A fitted model's guesses for real and hypothetical materials (not first-principles results)

[ML-r2SCAN] Ta3TiAl2C2 (space group P3m1, #156): Drude plasma energy (maximum over directions) = 4.54 eV